Properties predicted by machine learning for possibly hypothetical materials (not simulated directly)

ZnCdSe (Zn content 12.5%)/In0.875Al0.125As0.375P0.625, (001) orientation, at the in-plane lattice constant of InP by ML-HSE06 + spin-orbit coupling (remark: this method failed a lab check) => VBO (Zn0.125Cd0.875Se − In0.875Al0.125As0.375P0.625) -0.43 eV
In0.0625Ga0.9375As0.1875P0.8125/In0.625Ga0.375P on GaAs(001) by ML-HSE06 + spin-orbit coupling (remark: this method failed a lab check) => VBO (In0.0625Ga0.9375As0.1875P0.8125 − In0.625Ga0.375P) 0.17 eV